Estimates for ideal, clean interfaces

- K(110) on top of diamond-structured C(110): ML-estimated r²SCAN+rVV10 (remark: this method failed its lab check) work of separation (WoS) 1.35 J m⁻²